According to ML-r2SCAN+rVV10, amorphous In44Ge26Sb20Ga10 oxide (remark: a learned potential made the glass) has a Young's modulus E of 98 GPa.
At the ML-hybrid DFT (HSE06) level, a Se vacancy (V_Se) in Y3O3(OH)Se in R-3m, rhombohedral (remark: further charges may be stable) shows a (0/-) thermodynamic transition level above the valence band edge of 2.92 eV.
According to ML-DFT (r2SCAN), Hf4GeS8 in R-3m has a predicted energy gap of 0.00 eV.
According to ML-r2SCAN+rVV10 with HSE06 band edges, Cu(001) on ZrO2(101) (tetragonal zirconia structure) has an n-type SBH of 1.56 eV.